Rough figures, taken from calculations and perturbed at random

{"compound": "baddeleyite-type hafnium dioxide", "system": "(Mg_Hf + Si_Hf) complex", "method": "approximate hybrid DFT (HSE06)", "remark": "some electrons of Mg_Hf–Si_Hf(-3) may be the host's own", "trap level Et − Ev (-3/-2) [eV]": 5.05}
{"compound": "hexagonal gallium(III) nitride", "system": "(Ca_Ga + Cd_Ga) complex", "method": "approximate hybrid DFT (HSE06)", "complex binding energy (isolated defects minus complex) for Ca_Ga⁻¹ + Cd_Ga⁻¹ -> (Ca_Ga–Cd_Ga)⁻² [eV]": -0.49}
{"compound": "4H-silicon carbide", "space_group": "P6₃mc", "system": "(O_C + Ti_Si) complex", "method": "approximate hybrid DFT (HSE06)", "trap level Et − Ev (-1/0) [eV]": 2.77}
{"compound": "theta-aluminium oxide", "system": "(V_Al + V_O) complex", "method": "approximate hybrid DFT (HSE06)", "complex binding energy (isolated defects minus complex) for neutral pair from neutral constituents [eV]": 7.57}